Estimates from a network trained on simulations for materials that may not exist:

Formula; Symmetry; System; Theory; Remark; Result
BeInAsTe; R3m; point defect N_Te; ML-DFT-HSE06; further charges may be stable; transition level above valence band (0/-1) 0.01 eV
amorphous In₁₆.₄Ge₁₃La₅Zn₃.₈O₆₁.₈; -; -; ML-DFT-r2SCAN; a learned potential made the glass; static dielectric constant 14.4
CaPd₃Bi₃(001) surface; C2/m; -; ML-DFT-r2SCAN; -; surface energy 0.53 J/m²
amorphous Ga54S24Ti22 oxide; -; -; ML-r²SCAN+rVV10; a learned potential made the glass; density 3.94 g/cm³